| Compound | Symmetry | Theory | Result |
|---|---|---|---|
| Br2F4SeTl2 | I4/m | ML-r2SCAN+rVV10 shifted to the HSE06 gap | E_onset (direct absorption, α = 10/μm) 3.53 eV |
| ZrNbZn | Fddd | ML-r2SCAN meta-GGA | interband imaginary permittivity ε″ at 2 eV 23.0 |
| HfS8 | R-3 | ML-r2SCAN+rVV10 | magnetic moment 0.000 μ_B/atom |
| MgY2Ta2O9 | Cmc21 | ML-r2SCAN+rVV10 and r2SCAN | largest longitudinal piezoelectric stress constant 1.54 C m⁻² |
| Li9O16Sn2V3Zr | Pna21 | ML-r2SCAN shifted to the HSE06 gap | double refraction for 589 nm light 0.103 |
| Ta4NiGe | P4/mcc | ML-r2SCAN meta-GGA | plasma frequency along the direction where it is lowest 2.08 eV |
| F2O3SeTi | P21/c | ML-r2SCAN meta-GGA | effective hole mass along the crystallographic c axis 3.4 m0 |
| Cd3F8Rb2 | C2/m | ML-r2SCAN meta-GGA | electronic band gap at the r2SCAN level without SOC 4.36 eV |